Machine-learning estimates, not calculations

According to ML-r2SCAN+rVV10, radium fluoride (111) covered by NdZn(111) (remark: this method failed a lab check: work of separation) has a work of separation W_sep of 0.9 J m-2.

At the ML-r2SCAN+rVV10 level, Ti2GaC(0001) covered by SrMg(111) shows a work of separation W_sep of 2.3 J m-2.

At the ML-r2SCAN+rVV10 level, titanium dioxide (100) [P4_2/mnm] covered by praseodymium(0001) (remark: this method failed a lab check: work of separation) shows a work of separation W_sep of 1.9 J m-2.

According to ML-r2SCAN+rVV10, holmium(10-10) covered by TiIr3(100) has a work of separation W_sep of 4.8 J m-2.

At the ML-r2SCAN+rVV10 level, Fd-3m PrPt2(110) on I-42d CuInS2(110) (remark: this method failed a lab check: work of separation) shows a work of separation W_sep of 1.9 J m-2.

According to ML-r2SCAN+rVV10, Pb(001) on VN(110) (rock salt structure) (remark: this method has passed no lab check, and failed one on pairs that react) has a work of separation W_sep of 1.4 J m-2.

According to ML-r2SCAN+rVV10, rhodium(100) covered by TmIn3(110) has a work of separation W_sep of 3.7 J m-2.

According to ML-r2SCAN+rVV10, rubidium germanium iodide (100) covered by zinc rhodium oxide (100) has a work of separation W_sep of 0.9 J m-2.

At the ML-r2SCAN+rVV10 level, I4/mmm NbPd3(001) on R-3m RbLaO2(0001) (remark: this method failed a lab check: work of separation) shows a work of separation W_sep of 0.6 J m-2.

According to ML-r2SCAN+rVV10, lanthanum yttrium oxide (110) covered by Pd2B(101) (remark: this method failed a lab check: work of separation) has a work of separation W_sep of 1.2 J m-2.

According to ML-r2SCAN+rVV10, Cmcm TaB(010) on I-4 Zr3Te(110) has a work of separation W_sep of 4.8 J m-2.

At the ML-r2SCAN+rVV10 level, ilmenite-type calcium stannate (10-14) covered by Pd7Se2(001) (remark: this method failed a lab check: work of separation) shows a work of separation W_sep of 1 J m-2.

At the ML-r2SCAN+rVV10 level, Cmcm Pd3S(001) on C2/c Ta2O5(100) (remark: this method failed a lab check: work of separation) shows a work of separation W_sep of 1 J m-2.

At the ML-r2SCAN+rVV10 level, titanium monoboride (001) covered by V2B3(010) shows a work of separation W_sep of 6.8 J m-2.

According to ML-r2SCAN+rVV10, AlGaAs2(100) [zincblende (110)] covered by neodymium scandate (100) has a work of separation W_sep of 1.9 J m-2.

According to ML-r2SCAN+rVV10, ytterbium disilicide (10-11) covered by aluminum(111) has a work of separation W_sep of 1.4 J m-2.